Machine-learning estimates, not calculations

| formula | symmetry | case | functional | long-range migration barrier [eV] |
|---|---|---|---|---|
| SiC | P63mc | Ru_Si bound to a nearest-neighbour Si vacancy carrying total charge -2, 4H | estimated HSE06 | 3.74 |